Estimates from a network trained on simulations:

According to an ML model of a dielectric-dependent hybrid + SOC, PbTi0.25Ge0.75O3/YInO3 on Sr0.5Pb0.5Ti0.75Ge0.25O3(001) (remark: this method failed a lab check) has a hole barrier from the first layer into the second of 0.73 eV.